PdInCa2O2 [#47] was studied in ML-DFT-r2SCAN, where its Young's modulus equals 105 GPa.

ZnCoS2 [Pmc21] was studied in ML-DFT-r2SCAN, where its Young's modulus equals 86 GPa.

Within ML-r2SCAN+U+rVV10, C4H6CoO6 [C2] is found to have a Young's modulus of 41.4 GPa.

Within ML-r2SCAN+rVV10, Bi9SnSm6Ba6Sb [#166] is found to have a Young's modulus of 61 GPa.

Au12CoFeIn2Ba4 [#166] was studied in ML-DFT-r2SCAN, where its Young's modulus equals 50 GPa.

Sc15Te4Se13S3O4 [C2] was studied in ML-DFT-r2SCAN, where its Young's modulus equals 73 GPa.

Tl2YSb3O12 [Amm2] was studied in ML-r2SCAN+rVV10, where its Young's modulus equals 195 GPa.

Cu8MgSc3 [#160] was studied in ML-DFT-r2SCAN, where its Young's modulus equals 132 GPa.

AlBa2RbTe4 [#62] was studied in ML-r2SCAN+rVV10, where its Young's modulus equals 30.9 GPa.

InLa4Se2 [#122] was studied in ML-DFT-PBEsol, where its Young's modulus equals 67 GPa.

Zr2BeAl [P21/m] was studied in ML-DFT-r2SCAN, where its Young's modulus equals 163 GPa.

UMn2Tl3Se6 [#12] was studied in ML-r2SCAN+rVV10, where its Young's modulus equals 51 GPa.

Rh4WY [#191] was studied in ML-DFT-r2SCAN, where its Young's modulus equals 195 GPa.

AlPt3Fe12 [#123] was studied in ML-DFT-r2SCAN, where its Young's modulus equals 173 GPa.

Within ML-r2SCAN+rVV10, MoTmO4Cl [#14] is found to have a Young's modulus of 85 GPa.

Within ML-r2SCAN+rVV10, HfP2Se7 [#69] is found to have a Young's modulus of 27.4 GPa.